Estimates, from a fitted model

compound | ML-estimated band gap [eV]
Li0.2Ag0.8GaSe2 = 1.93
Hg0.9Pt0.1Br = 2.02
Ba3SnS5 = 2.64
Tl6PtSe4 = 0.74
K4Bi2S5 = 1.76
Eu2InSbO7 = 3.29
BiI0.9Br0.1O = 1.71
SrI1.84Cl0.16O6 = 4.35
RbZrCuGeF9 = 3.55
Ag2MgSiSSe3 = 2.59
Ho2Zn2O5 = 4.13
Al0.98Sn0.02GaN2 = 4.39
Ba2Os0.6Pt0.4S6 = 0.97
K2.5Cs0.5GdCl6 = 5.71
Cd0.68Ca0.32Te = 1.82
Ho3AgO6 = 2.00